chalcopyrite MgGeSb2 by ML-r2SCAN+rVV10 => κL (avg., isotopically pure, 300 K, r2SCAN-BTE) 8 W m-1 K-1
SnGeS2 in Pmc21, no. 26, at a temperature of 300 K by ML-r2SCAN+rVV10 => lattice contribution to thermal conductivity in the isotopically pure limit 2.6 W m-1 K-1
amorphous B1S1.09N0.27 on GaSb by ML-r2SCAN with hybrid band edges (remark: a learned potential made the glass; this method failed a lab check) => electron tunneling barrier 2.3 eV
K2Ra2BaO4 in P42/m, no. 84 by ML-r²SCAN => formation enthalpy -2.1 eV per atom
monolayer GaS on NiSi2(111) by ML-r2SCAN+rVV10 => unrelaxed interfacial cleavage energy 0.3 J/m2
amorphous Co48Fe34B18 by ML-r²SCAN (remark: a learned potential made the glass; the modulus is about 15% above a fully relaxed glass's) => tensile modulus 175 GPa
Ba3Hf2Pb3S10 in P1, no. 1, K on the Ba site by ML-HSE06 (remark: further charges may be stable) => (-/0) acceptor level above the valence band 0.1 eV
rhombohedral GeTe (11-20) covered by fluorite CaF2 (110) by ML-r2SCAN+rVV10 with HSE06 band edges => valence band offset Ev(CaF2) − Ev(GeTe) -5.1 eV